Rough figures, taken from calculations and perturbed at random.

The approximate HSE value of the ΔE (substituting for As in bulk Al0.25Ga0.75As, relative to the main interface site) for Sb in place of As at the interface of Al0.25Ga0.75As on GaAs(001) (1.56×10¹⁴ per cm²) is about 0.04 eV.
Method: approximate r²SCAN; property: ΔE (substituting for As in bulk In0.5Ga0.5As, relative to the main interface site); structure: Sb in place of As or P at the interface of In0.5Ga0.5As on InP(001) (1.43×10¹⁴ per cm²); value: -0.10 eV.
For arsenic replacing germanium or silicon at the interface between the Ge layer and the Si0.25Ge0.75(001) substrate (1.59 x 10^14 cm^-2) (remark: the alloy is an ordered stand-in), the total energy with the impurity replacing Ge in the first atomic layer of Ge minus that with it at the main interface site expected from approximate r²SCAN is 0.02 eV.
What does approximate r²SCAN give for the ΔE (substituting for Ge in Ge atomic layer 2, relative to the main interface site) of gallium replacing germanium or silicon at the interface between the Ge layer and the Si0.25Ge0.75(001) substrate (1.59 x 10^14 cm^-2) (remark: the alloy is an ordered stand-in)? 0.0 eV.
The approximate HSE interstitial site energy in the bulk-like region of GaAs, referenced to the main interfacial site for an interstitial Cu atom at the GaAs-on-Ge(001) interface (1.55 x 10^14 cm^-2) (remark: another sort of site lies lower) is about 0.3 eV.
In approximate r²SCAN, the substitutional impurity energy in the third atomic plane of germanium, referenced to the principal interface site associated with Se in place of Ge or Si at the interface of Si0.5Ge0.5 on Ge(001) (1.55×10¹⁴ per cm²) (remark: the alloy is an ordered stand-in) is 0.20 eV.
We report the approximate r²SCAN E(Ge site, 7th Ge atomic layer) − E(main interface site) for substitutional Tl on the Ge site at the GaAs/Ge(001) interface (1.55 x 10^14 cm^-2) as about 0.6 eV.
Here the energy difference ΔE (Si site in the 2nd Si0.5Ge0.5 atomic plane minus main interfacial site) for the Si0.5Ge0.5/Si(001) heterostructure with an interfacial Ge or Si atom replaced by Ga (1.69 x 10^14 cm^-2) (remark: the alloy is an ordered stand-in) is given by approximate r²SCAN as about 0.0 eV.
Note that the approximate r²SCAN ΔE (substituting for Si in bulk Si0.5Ge0.5, relative to the main interface site) for Mg in place of Ge or Si at the interface of Si0.5Ge0.5 on Si(111) (1.95×10¹⁴ per cm²) (remark: the alloy is an ordered stand-in) is about 0.04 eV.
The approximate HSE prediction for the ΔE (substituting for Si in bulk Si0.75Ge0.25, relative to the main interface site) of the Si0.75Ge0.25/Si(001) heterostructure with an interfacial Ge or Si atom replaced by Be (1.69 x 10^14 cm^-2) (remark: the alloy is an ordered stand-in) is -0.07 eV.
We report the approximate r²SCAN energy difference ΔE (Ga site in the 2nd GaAs atomic plane minus main interfacial site) for silicon sitting on aluminum or gallium sites where the Al0.5Ga0.5As layer meets the underlying GaAs(001) (1.56 x 10^14 cm^-2) as 0.0 eV.
The total energy with the impurity replacing Si in the first atomic layer of Si minus that with it at the main interface site for the Si0.5Ge0.5/Si(001) heterostructure with an interfacial Ge or Si atom replaced by Pb (1.69 x 10^14 cm^-2) (remark: the alloy is an ordered stand-in), according to approximate HSE, is about 0.03 eV.
Turning to Sc substituting for Al, Ga or In at the In0.5Al0.5P/In0.5Ga0.5P(001) interface (1.55 x 10^14 cm^-2), the approximate HSE energy difference ΔE (Ga site in the 2nd In0.5Ga0.5P atomic plane minus main interfacial site) amounts to 0.0 eV.
The table lists the approximate r²SCAN total energy with the impurity replacing Al in the first atomic layer of In0.5Al0.5P minus that with it at the main interface site for Fe substituting for Al, Ga or In at the In0.5Al0.5P/In0.5Ga0.5P(001) interface (1.55 x 10^14 cm^-2) as about 0.04 eV.
Note on the Si0.5Ge0.5/Si(110) heterostructure with an interfacial Ge or Si atom replaced by Bi (1.19 x 10^14 cm^-2) (remark: the alloy is an ordered stand-in): total energy with the impurity replacing Si in the first atomic layer of Si minus that with it at the main interface site with approximate r²SCAN is 0.06 eV.
Note on the Si0.75Ge0.25/Si(110) heterostructure with an interfacial Ge or Si atom replaced by N (1.19 x 10^14 cm^-2) (remark: another sort of site lies lower; the alloy is an ordered stand-in): ΔE (main interface site → interfacial interstitial site) with approximate HSE is -0.37 eV.
Method: approximate HSE; property: ΔE (substituting for Ge in Ge atomic layer 2, relative to the main interface site); structure: Cu_i at the Ge/Si(111) heterointerface (1.95 x 10^14 cm^-2) (remark: another sort of site lies lower); value: about -0.2 eV.
